Estimates from a network trained on simulations for possibly hypothetical materials (not first-principles results).

Crystal	Space group	Case	Method	Remark	(0/-) defect level above the top of the valence band [eV]
RhAsSe	Pca2_1, no. 29	missing Rh atom	ML-r2SCAN+rVV10 with HSE06 band edges	further charges may be stable	0.69
Ag2GeS3	Cmc2_1, no. 36	S on the Ge site	ML-HSE06	further charges may be stable	0.96
Mg2(AlO3)F	Pnma, no. 62	missing F atom	ML-DD-RSH-CAM	further charges may be stable	6.59
scandium oxysulphide	P-3m1, no. 164	O on the S site	ML-DD-RSH-CAM	further charges may be stable	3.75
Ba3Sn2P4	P2_1/c, no. 14	O substitutional on P	ML-r2SCAN+rVV10 with HSE06 band edges	further charges may be stable	1.06
olivine-type Mg2GeSe4	-	Al substitutional on Ge	ML-r2SCAN with HSE06 band edges	further charges may be stable	0.39
Ra2YSbO6	P2_1, no. 4	C substitutional on O	ML-HSE06	further charges may be stable	3.30
CaCN2	Pnma	Co on Ca's site	ML-DD-RSH-CAM	further charges may be stable	4.61
magnesium selenate	Cmcm, no. 63	Li substitutional on Mg	ML-DD-RSH-CAM	further charges may be stable	2.73
SbB2O3F3	P-1, no. 2	F self-interstitial	ML-HSE06	further charges may be stable	1.49
BeZn2N2	P-3m1, no. 164	N on the Zn site	ML-HSE06	further charges may be stable	0.88
Cs2Rb3AtO6	C2/m	In on O's site	ML-HSE06	further charges may be stable	2.34